Estimated by a model fitted to DFT

Task: estimate the ML-predicted r2SCAN+rVV10 result for ScAs(100)/Ti₅Se₄(100).
Answer: work of interfacial separation 0.43 J/m2

Q: What does ML-predicted r2SCAN+rVV10 give for a CuAu(101)/NiSi(111) stack (remark: this method has passed no lab check, and failed one on pairs that react)?
A: The work of separation (WoS) is 2.66 J/m2.

Task: estimate the ML-predicted r2SCAN+rVV10 result for Nb₂C(201)/RuAl(100).
Answer: work of interfacial separation 6.32 J/m2

Task: estimate the ML-predicted r2SCAN+rVV10 result for a Nb(110)/Mg-terminated KMgF₃(001) stack (remark: this method failed a lab check: a work of adhesion's change between two substrates).
Answer: work of separation (WoS) 0.61 J/m2